Machine-learning estimates for materials that may not exist (not calculations):

[ML-r2SCAN meta-GGA] Ge2AlSi2 (space group P4/mbm): formation energy per atom = 0.15 eV per atom
[ML-r2SCAN+U] GdAlSiMo2P3O17 (space group P4): effective mass (holes) = 15.8 m_e
[ML-r2SCAN meta-GGA] Na2Ba5Mg3H18 (space group I-43m): optical dielectric constant calculated with r2SCAN = 3.91
[ML-r2SCAN meta-GGA] SnSbF5(010) surface (space group Cc): surface energy = 0.19 J/m²